Machine-learning estimates, not calculations

* BaO2(001) [I4/mmm]/SrZnF4(001) [I41/a]: estimated r²SCAN+rVV10 work of separation 0.77 J/m²
* Pd(111) [Fm-3m]/BaO2(001) [I4/mmm]: estimated r²SCAN+rVV10 (remark: this method failed a lab check: work of separation) work of separation 0.91 J/m²
* Ac(110) [Fm-3m]/BaSe(100) [Fm-3m]: estimated r²SCAN+rVV10 (remark: this method failed a lab check: work of separation) work of separation 0.6 J/m²
* Cu(111) [Fm-3m]/TiH2(101) [I4/mmm]: estimated r²SCAN+rVV10 work of separation 2.33 J/m²
* VIr3(111) [Pm-3m]/Ta2N(0001) [P-31m]: estimated r²SCAN+rVV10 work of separation 6.2 J/m²
* I4/mmm TiAl3(001) on I4/mcm Fe2B(001): estimated r²SCAN+rVV10 work of separation 4.29 J/m²
* Ti5Se4(110) [I4/m]/Sr2Si(100) [Pnma]: estimated r²SCAN+rVV10 (remark: this method failed a lab check: work of separation) work of separation 0.87 J/m²
* In(101)/C(110) (diamond structure) interface: estimated r²SCAN+rVV10 (remark: this method failed its lab check) work of separation 2.24 J/m²
* MgCu2(110) [Fd-3m]/NbPd3(001) [I4/mmm]: estimated r²SCAN+rVV10 work of separation 3.62 J/m²
* Hf2Ge(211) [I4/mcm]/MgB2(0001) [P6/mmm]: estimated r²SCAN+rVV10 work of separation 5.32 J/m²
* Pnma YScO3(100) on Fm-3m Li2S(110): estimated r²SCAN+rVV10 work of separation 1.24 J/m²
* Pb(111) [Fm-3m]/Ca2Ta2O7(100) [Fd-3m]: estimated r²SCAN+rVV10 (remark: this method failed a lab check: work of separation) work of separation 0.52 J/m²
* NdCd(100) [Pm-3m]/Cu2CdSiS4(010) [Pmn21]: estimated r²SCAN+rVV10 (remark: this method failed a lab check: work of separation) work of separation 2.32 J/m²
* Imma BaAg2(011) on Pmmn Ag3Sn(001): estimated r²SCAN+rVV10 work of separation 1.37 J/m²
* Pt(100) [Fm-3m]/MnIr(112) [P4/mmm]: estimated r²SCAN+rVV10 work of separation 4.82 J/m²
* Fm-3m NaCl(110) on Pna21 MgGeN2(010): estimated r²SCAN+rVV10 work of separation 0.67 J/m²